Approximate values from a learned model (not calculations).

ML-r2SCAN run on As2 Fe1 Mn3 [Ibam] finished: free-carrier plasma frequency = 1.7 eV
ML-r2SCAN run on Ti13La3 [Pmm2] finished: free-carrier plasma frequency = 2.0 eV
ML-r2SCAN run on In4Ga5Al2 [C2/m] finished: free-carrier plasma frequency = 6.6 eV
ML-r2SCAN run on Ni1 Si1 U1 [Pnma] finished: free-carrier plasma frequency = 1.4 eV
ML-r2SCAN run on ScPdGa2 [Cmcm] finished: free-carrier plasma frequency = 4.3 eV
ML-r2SCAN run on Cu6 Hf6 Mn1 [Immm] finished: free-carrier plasma frequency = 2.4 eV
ML-r2SCAN run on Cu2 Sc3 [R-3m] finished: free-carrier plasma frequency = 3.0 eV
ML-r2SCAN run on Sc6Si [P63/mmc] finished: free-carrier plasma frequency = 1.8 eV